Estimated by a model fitted to DFT

Within ML-predicted HSE, F on O's site next to Te on O's site in monoclinic HfO2 (space group P21/c) (remark: shallow levels aren't counted) is found to have a transition level above valence band (+5/+3) of 1.09 eV. Interstitial iron adjacent to interstitial hydrogen in 4H-carborundum was studied in ML-HSE (remark: shallow levels aren't counted), where its transition level below conduction band (+1/0) equals 1.75 eV. Within estimated HSE, substitutional palladium adjacent to interstitial sodium in elemental silicon-I is found to have a binding energy (positive if they attract) (between neutral defects) of 0.86 eV.